Properties predicted by machine learning.

ML-r2SCAN+rVV10 shifted to the HSE06 gap predicts that Li6AcSb3 (Immm) has a real part of the refractive index for E ∥ c at 589 nm of 4.01.